Compound & Method & Remark & V$_{t}$ shift [V] \\
\hline
amorphous SiO2/HfO2 with an oxide layer of 75% Ba and 25% Ac & ML-r²SCAN & a learned potential made the glass; this method failed a lab check; the HfO2 is largely crystalline & -1.189 \\